These calculated values have been blurred a little, so none is exact

Compound  Symmetry  Case  Theory  Result
wurtzite GaN  P63mc  Li on Ga's site next to Mn on Ga's site  approximate HSE06 hybrid DFT  pairing energy for (Li_Ga-Mn_Ga)⁻³ from Li_Ga⁻² + Mn_Ga⁻¹ (> 0 is attractive) -1.35 eV
diamond cubic elemental silicon  -  Ga at a substitutional site neighboring a Co interstitial (Ga_Si–Co_i)  approximate HSE06 hybrid DFT  pairing energy for (Ga_Si-Co_i)⁰ from Ga_Si⁻¹ + Co_i⁺¹ (> 0 is attractive) 0.7 eV
baddeleyite-type hafnium(IV) oxide  -  substitutional Ti on the Hf site neighboring a H interstitial (Ti_Hf–H_i)  approximate HSE06 hybrid DFT  pairing energy for (Ti_Hf-H_i)⁻³ from Ti_Hf⁻² + H_i⁻¹ (> 0 is attractive) -0.19 eV
h-boron nitride  P63/mmc  substitutional C on the N site neighboring substitutional O on the N site (C_N–O_N)  approximate HSE06 hybrid DFT  pairing energy for neutral pair from neutral constituents (> 0 is attractive) 3.8 eV